Estimated by a model fitted to DFT

Task: estimate the ML-estimated r2SCAN+rVV10 result for PtCoO2(11-20) on Cu2CdSiTe4(001) (remark: this method failed a lab check: work of separation).
Answer: work of separation 1 J/m²

Q: What does ML-estimated r2SCAN+rVV10 give for LaSe(100) on AlGaN2(010) [wurtzite (10-10)] (remark: this method failed a lab check: work of separation)?
A: The work of separation is 1.5 J/m².

Q: What does ML-estimated r2SCAN+rVV10 give for LaCuOS(102) on KMgF3(110)?
A: The work of separation is 0.8 J/m².

Task: estimate the ML-estimated r2SCAN+rVV10 result for GaP(110) on SrMg2As2(0001).
Answer: work of separation 0.8 J/m²

Task: estimate the ML-estimated r2SCAN+rVV10 result for BaGeO3(001) on NaI(100).
Answer: work of separation 0.5 J/m²

Task: estimate the ML-estimated r2SCAN+rVV10 result for Fm-3m Al(100) on R32 Ni3S2(10-11).
Answer: work of separation 2 J/m²

Q: What does ML-estimated r2SCAN+rVV10 give for P6/mmm NbB2(10-11) on Im-3m Ir3Ge7(110)?
A: The work of separation is 2.4 J/m².

Task: estimate the ML-estimated r2SCAN+rVV10 result for P63/mmc Zr(10-10) on P-3m1 SrMg2Bi2(0001) (remark: this method failed a lab check: work of separation).
Answer: work of separation 1.8 J/m²